Machine-learning estimates, not calculations

| crystal | space group | case | theory | remark | result |
|---|---|---|---|---|---|
| WSe2 | P63/mmc | Ti migration by the interstitial mechanism, bulk 2H, charge 0 | ML-estimated HSE06 | - | kinetic barrier to long-range diffusion 1.52 eV |
| HfO2 | Pca21 | nearest-neighbour pair of Na on the Hf sublattice and C occupying one Hf site | surrogate HSE06 | - | pair binding energy for a Fermi level at mid-gap 1.03 eV |
| 4H-SiC | - | complex of the Cl_C substitutional defect and one In atom in place of a host C atom at nearest-neighbour separation | surrogate HSE06 | shallow levels aren't counted | +3/+2 level relative to the VBM 0.46 eV |
| rutile SnO2 | P42/mnm | Ti on Sn's site next to Zn on Sn's site | ML-predicted HSE06 | - | pair binding energy (Ti_Sn(0) + Zn_Sn(+1) → Ti_Sn–Zn_Sn(+1)) 0.7 eV |
| wurtzite AlN | - | Re occupying one Al site as a nearest neighbour of a single Mg atom replacing Al | surrogate HSE06 | - | stabilization energy of the pair in Mg_Al(-1) + Re_Al(0) → Mg_Al–Re_Al(-1) 0.13 eV |
| α-GaN | - | nearest-neighbour pair of a single Se atom replacing N and a single P atom replacing Ga | ML-estimated HSE06 | shallow levels aren't counted | +3/+1 level, VBM-referenced 1.96 eV |
| diamond cubic Si | Fd-3m | complex of a Cl interstitial and a Co interstitial | ML-HSE06 | - | energy gain upon Cl_i(0) + Co_i(0) → Cl_i–Co_i(0) 0.93 eV |
| C | Fd-3m | F on C's site next to Sn on C's site | estimated HSE06 | - | binding energy (positive if they attract) (F_C(0) + Sn_C(0) → F_C–Sn_C(0)) 4.18 eV |
| InGaZnO4 | P2/m | Be on Ga's site next to Na on Zn's site, an ordered alloy | ML-estimated HSE06 | shallow levels aren't counted | transition level below conduction band (-1/-2) 1.58 eV |
| Ga2O3 | C2/m | mobile interstitial W carrying total charge +2, β-phase | surrogate r2SCAN | - | activation energy for migration 1.28 eV |
| alpha-Al2O3 | - | Ni on Al's site next to Sc on Al's site | ML-estimated HSE06 | - | binding energy when E_F lies at mid-gap 0.13 eV |
| cubic BN | - | As on B's site next to Nb on B's site | ML-predicted HSE06 | shallow levels aren't counted | transition level below conduction band (+4/+3) 4.26 eV |
| alpha-quartz SiO2 | - | O_Si-V_Si pair | estimated HSE06 | shallow levels aren't counted | ε(-2/-3) referenced to the valence band edge 5.42 eV |
| zinc-blende ZnS | - | F atom at an interstitial site paired with a S atom at an interstitial site | ML-predicted HSE06 | - | binding energy (positive if they attract) (between neutral defects) 0.95 eV |
| MgO | Fm-3m | Re migration by the interstitial mechanism, rock-salt, charge +1 | ML-predicted r2SCAN | - | rate-limiting migration barrier 1.38 eV |
| bixbyite Sc2O3 | - | substitutional S on the O sublattice next to a Mn atom at an interstitial site | estimated HSE06 | - | complex binding energy, S_O(0) + Mn_i(-1) → S_O–Mn_i(-1) 0.4 eV |